Mo$_3$Co$_6$Al$_5$Li$_9$O$_{30}$ in No. 11
functional: ML-r2SCAN+U
high-frequency dielectric constant: 4.74

Pr3AlO6 in R-3, rhombohedral
functional: ML-r²SCAN
isotope-pure κ$_{ph}$ at T = 300 K, averaged over directions (BTE, r2SCAN): 5.3 W/m-K

cubic TiIr$_3$(100)/rhombohedral B$_6$P(10$\bar{1}$1)
functional: ML-r2SCAN+rVV10 with HSE06 band edges
remark: this method failed a lab check
n-type barrier height: 1.60 eV

Pt$_5$Pd$_3$Ir$_{10}$Mo$_4$S$_2$ in No. 8
functional: ML-r²SCAN
enthalpy of formation: -0.25 eV/atom

a-Ta-Nb-Ti-La-O (cation ratio Ta:Nb:Ti:La = 44:26:19:11)
functional: ML-r2SCAN+rVV10
remark: a learned potential made the glass
ΔE$_{form}$: -3.12 eV/atom

corundum-type Nb$_2$Mg$_4$O$_9$, chlorine dopant on an oxygen site ($\mathrm{Cl_{O}}$)
functional: ML-r2SCAN with HSE06 band edges
remark: further charges may be stable
(0/-) defect level above the top of the valence band: 4.55 eV

Ag$_2$HfTe$_3$Br$_{14}$Cl$_4$ in No. 43
functional: ML-G0W0 with spin-orbit coupling
estimated bandgap energy: 3.06 eV

amorphous Ti0.7Bi0.3O1.59N0.18 on Si
functional: ML-r2SCAN with hybrid band edges
remark: a learned potential made the glass; this method failed a lab check
conduction band offset (Ti$_{0.7}$Bi$_{0.3}$O$_{1.59}$N$_{0.18}$ relative to Si): 0.11 eV

CrCa$_7$Sr$_8$O$_{16}$ in No. 2
functional: ML-r²SCAN
estimated bandgap energy: 1.41 eV

Zr$_2$PbSrO$_6$ in No. 156
functional: ML-r2SCANh
remark: without LO-TO splitting
highest-frequency Γ mode without LO–TO splitting: 780 cm^-1

Sr3CaBr8 in I4/mmm
functional: ML-HSE
estimated bandgap energy: 5.50 eV

Cd5In2S8 in I-4m2
functional: ML-HSE
estimated bandgap energy: 2.15 eV

Y$_3$SbO$_7$ (13$\bar{1}$) in No. 14, from the bulk band edges
functional: ML-HSE
ionization potential: 7.29 eV

SrMg2CrNiF11 in P-31c
functional: ML-r2SCAN+U
G: 34.3 GPa

CuAu(101)–graphite-type C(0001) interface
functional: ML-r2SCAN+rVV10
remark: this method failed a lab check
interface separation energy: 0.47 J m-2

1T-PtTe$_2$(0001)/rhombohedral Al$_2$O$_3$(01$\bar{1}$2), fit 3
functional: ML-r2SCAN+rVV10 with HSE06 band edges
remark: this method failed a lab check
n-type barrier height: 4.68 eV